{"formula": "monoclinic As2GeSr2", "sg": "No. 14", "case": "(1 0 -1)-oriented surface", "xc": "ML-r2SCAN+rVV10", "surface energy [J/m2]": 0.7}
{"formula": "YbRu2Ge2", "sg": "I4/mmm", "case": "(110) surface", "xc": "ML-DFT-r2SCAN", "work function [eV]": 4.1}